Machine-learning estimates, not calculations

Crystal	System	Theory	Pair binding energy (n-type limit, E$_F$ = E$_c$, > 0 is attractive) [eV]
4H-silicon carbide	B-for-Si substitution next to interstitial F (B$_{Si}$–F$_{i}$)	ML-predicted HSE	-0.52